Estimates for ideal, clean interfaces

Dy(0001)/Sb(01-15) stack by estimated r²SCAN+rVV10 -> work of separation (WoS) 1.9 J/m²